- Rb₂NbInAsF₁₁ in P2₁/m, monoclinic: ML-DFT (r2SCAN) me* 22 m_e
- Na2Li4CuBr8 in Fm-3m: ML-r2SCAN+rVV10 me* 4 m_e
- CaEu(OH)₂Cl₂ in P3m1, trigonal: ML-DFT (r2SCAN) me* 0.4 m_e
- LaAlTeO6 in P312: ML-r2SCAN+U me* 0.7 m_e
- Ca₃LaAs₃ in R3c, rhombohedral: ML-DFT (r2SCAN) me* 1.1 m_e
- Sr2CaBi2 in Ibam: ML-r2SCAN+rVV10 me* 0.22 m_e
- TlIn₃S₄ in Cmcm, orthorhombic: ML-r2SCAN, without spin-orbit coupling, over all directions me* 0.4 m_e
- Rb₂SrPaSe₄ in P2/m, monoclinic: ML-r2SCAN+rVV10 me* 6 m_e
- HfTiP₃H₁₃C₁₅ in P-1, triclinic: ML-r2SCAN+rVV10 me* 6 m_e
- La2CaWO6 in P21/c: ML-r2SCAN+U me* 5 m_e
- C₈H₈ClNO₂ in P2₁, monoclinic: ML-r2SCAN+rVV10 me* 6 m_e
- LiTcO2F4 in P-421m: ML-r2SCAN+rVV10 me* 19 m_e
- C₈H₁₃NO₃S in P2₁, monoclinic: ML-r2SCAN+rVV10 me* 6 m_e
- ordered Ga₀.₅Al₀.₅At₂ in Pnna, orthorhombic: ML-r2SCAN+rVV10 me* 0.5 m_e
- Fr₂KZrOF₅ in C2, monoclinic: ML-DFT (r2SCAN) me* 0.5 m_e
- NaOClF₄ in I4cm, tetragonal: ML-r2SCAN+rVV10 me* 5 m_e